Machine-learning estimates, not calculations

When Fm-3m Co2FeAl(111) on P213 PtAl(110) is calculated with ML-r2SCAN+rVV10, the W_sep is 3.73 J m-2.
When the hexagonal Pt2Si3(10-10)/cubic MgSe(100) interface is calculated with ML-r2SCAN+rVV10 (remark: this method failed a lab check: work of separation), the W_sep is 0.64 J m-2.